Estimated by a model fitted to DFT

{"formula": "cubic Na (111) on a tetragonal BaHCl (001) substrate", "xc": "surrogate r2SCAN+rVV10", "remark": "this method failed a lab check: work of separation", "work of separation [J m-2]": 0.2}
{"formula": "Fm-3m ThGe(100) on Fm-3m LiF(100)", "xc": "surrogate r2SCAN+rVV10", "remark": "this method failed a lab check: work of separation", "work of separation [J m-2]": 0.5}
{"formula": "cubic Sc₃InN (110) on a monoclinic BaBiO₃ (10-1) substrate", "xc": "surrogate r2SCAN+rVV10", "remark": "this method failed a lab check: work of separation", "work of separation [J m-2]": 4.2}
{"formula": "cubic LaPt₂ (111) on a cubic TiRu (111) substrate", "xc": "surrogate r2SCAN+rVV10", "work of separation [J m-2]": 3.5}
{"formula": "P6/mmm ZrB2(10-11) on Fddd TiSi2(001)", "xc": "surrogate r2SCAN+rVV10", "work of separation [J m-2]": 3.2}
{"formula": "P4/mbm YB4(001) on P-421m BaS3(001)", "xc": "surrogate r2SCAN+rVV10", "remark": "this method failed a lab check: work of separation", "work of separation [J m-2]": 3.1}
{"formula": "Pmmn Cu3Al(100) on P63/mmc NiAs(10-10)", "xc": "surrogate r2SCAN+rVV10", "work of separation [J m-2]": 1.9}
{"formula": "hexagonal Tm (10-11) on a cubic HfIr₃ (100) substrate", "xc": "surrogate r2SCAN+rVV10", "work of separation [J m-2]": 5}
{"formula": "Pm-3m YMg(110) on R-3m Ti5Al2C3(0001)", "xc": "surrogate r2SCAN+rVV10", "work of separation [J m-2]": 2.8}
{"formula": "orthorhombic PtGe₂ (110) on a trigonal SrMg₂Bi₂ (0001) substrate", "xc": "surrogate r2SCAN+rVV10", "remark": "this method failed a lab check: work of separation", "work of separation [J m-2]": 1}
{"formula": "tetragonal RbAlF₄ (001) on a rhombohedral GaF₃ (01-12) substrate", "xc": "surrogate r2SCAN+rVV10", "work of separation [J m-2]": 0.2}
{"formula": "AgMg (110)/WB (112) stack", "xc": "surrogate r2SCAN+rVV10", "remark": "this method has passed no lab check, and failed one on pairs that react", "work of separation [J m-2]": 2.5}